{"formula": "monoclinic Cd2SiP2S2O6", "sg": "No. 9", "case": "for T = 300 K", "xc": "ML-r²SCAN+rVV10", "median speed of heat-carrying phonons [km/s]": 2.14}
{"formula": "GaRh3O6", "sg": "R-3", "case": "at 300 K", "xc": "ML-r2SCAN", "median speed of heat-carrying phonons [km/s]": 3.71}
{"formula": "monoclinic Mg2LiKSi4O10F2", "sg": "No. 12", "case": "for T = 300 K", "xc": "ML-r2SCAN", "median speed of heat-carrying phonons [km/s]": 3.45}
{"formula": "orthorhombic NiPdS2", "sg": "No. 20", "case": "for T = 300 K", "xc": "ML-r2SCAN", "median speed of heat-carrying phonons [km/s]": 2.59}
{"formula": "monoclinic ScCrP2O8", "sg": "No. 12", "case": "for T = 300 K", "xc": "ML-r²SCAN+U", "median speed of heat-carrying phonons [km/s]": 4.00}
{"formula": "rhombohedral In2ZnGeO6", "sg": "No. 146", "case": "for T = 300 K", "xc": "ML-r2SCAN", "median speed of heat-carrying phonons [km/s]": 3.21}
{"formula": "monoclinic Au2Cs3RbSb2", "sg": "No. 6", "case": "for T = 300 K", "xc": "ML-r²SCAN+rVV10", "median speed of heat-carrying phonons [km/s]": 1.106}
{"formula": "orthorhombic Ag9V5K6Se20", "sg": "No. 70", "case": "for T = 300 K", "xc": "ML-r²SCAN+rVV10", "median speed of heat-carrying phonons [km/s]": 1.196}
{"formula": "LaAs3O9", "sg": "Cmcm", "case": "at 300 K", "xc": "ML-r2SCAN", "median speed of heat-carrying phonons [km/s]": 3.08}
{"formula": "triclinic Pr2GeO4CN2", "sg": "No. 2", "case": "for T = 300 K", "xc": "ML-r2SCAN", "median speed of heat-carrying phonons [km/s]": 2.63}
{"formula": "orthorhombic Hf2CaO5", "sg": "No. 59", "case": "for T = 300 K", "xc": "ML-r2SCAN", "median speed of heat-carrying phonons [km/s]": 2.72}
{"formula": "tetragonal Sc2SrRa2O6", "sg": "No. 139", "case": "for T = 300 K", "xc": "ML-r2SCAN", "median speed of heat-carrying phonons [km/s]": 2.48}
{"formula": "tetragonal Y4Po2Te3Se", "sg": "No. 140", "case": "for T = 300 K", "xc": "ML-r²SCAN+rVV10", "median speed of heat-carrying phonons [km/s]": 1.68}
{"formula": "triclinic Sr2BaGe3O9", "sg": "No. 2", "case": "for T = 300 K", "xc": "ML-r2SCAN", "median speed of heat-carrying phonons [km/s]": 2.34}
{"formula": "monoclinic Ti4Sc2O11", "sg": "No. 15", "case": "for T = 300 K", "xc": "ML-r2SCAN", "median speed of heat-carrying phonons [km/s]": 3.57}
{"formula": "orthorhombic CeBa2O4", "sg": "No. 55", "case": "for T = 300 K", "xc": "ML-r2SCAN", "median speed of heat-carrying phonons [km/s]": 2.35}
{"formula": "Sr2Sn", "sg": "Pnma", "case": "at 300 K", "xc": "ML-r2SCAN", "median speed of heat-carrying phonons [km/s]": 1.63}
{"formula": "tetragonal In3AgSb2Te2", "sg": "No. 115", "case": "for T = 300 K", "xc": "ML-r²SCAN+rVV10", "median speed of heat-carrying phonons [km/s]": 1.52}
{"formula": "tetragonal ZnCuAgGeTe4", "sg": "No. 82", "case": "for T = 300 K", "xc": "ML-r²SCAN+rVV10", "median speed of heat-carrying phonons [km/s]": 1.71}
{"formula": "hexagonal W12Sn3HfSe32", "sg": "No. 187", "case": "for T = 300 K", "xc": "ML-r²SCAN+rVV10", "median speed of heat-carrying phonons [km/s]": 2.17}
{"formula": "orthorhombic WCuTeO6", "sg": "No. 18", "case": "for T = 300 K", "xc": "ML-r²SCAN+rVV10", "median speed of heat-carrying phonons [km/s]": 2.14}
{"formula": "rhombohedral SrZnSe2O8", "sg": "No. 148", "case": "for T = 300 K", "xc": "ML-r²SCAN+U", "median speed of heat-carrying phonons [km/s]": 2.13}
{"formula": "Sm(CN2)F", "sg": "P21/m", "case": "at 300 K", "xc": "ML-r2SCAN", "median speed of heat-carrying phonons [km/s]": 2.77}
{"formula": "Sr2SeS", "sg": "R-3m", "case": "at 300 K", "xc": "ML-r²SCAN+rVV10", "median speed of heat-carrying phonons [km/s]": 2.24}